Estimates, from a fitted model

Each compound, then its ML-estimated optical refractive index
Re₂YPrO₁₀ is 2.0
Cs₁.₃K₀.₇Cd₂S₃O₁₂ is 1.6
K₂Ni₂S₂.₈₅N₀.₁₅O₁₂ is 1.6
MnSeS₄ (Pnma, orthorhombic) is 2.6
KYCr₂O₈ is 1.9
Ba₀.₃₁Ca₀.₃₈Sr₀.₁₈₆Cd₀.₁₂₄F₂ (Fm-3m, cubic) is 1.5
CsZn2Cl5 is 1.6
InSn₀.₀₅Sb₀.₉₅ is 3.9
PbGa₃PrO₇ is 2.0
Sr₂PdO₄ is 2.3
AlMgK₂F₇ is 1.4
Ru₀.₉₄Cr₀.₀₆O₂ is 1.1
Ca₀.₃₅Sr₀.₂₉₇Mg₀.₀₃₃Ba₀.₃₂F₂ is 1.5
MnHgO₄ is 2.6
Tm2Sn2S2O5 is 2.2
Hg₃Tl₁₂RbI₁₉ is 2.5
HReO₄ is 1.8
Sm2Zn3O6 is 2.0
Ba₀.₀₀₁Mg₀.₂Mn₀.₀₉₉Fe₀.₇H₂O₂ is 1.7
KHMoO₄ is 1.7
BiSClO₄ is 1.9
Er₀.₃Gd₀.₇VO₄ is 2.0
NaVFeHO5 is 2.0
CoNd₂CaO₅ is 2.1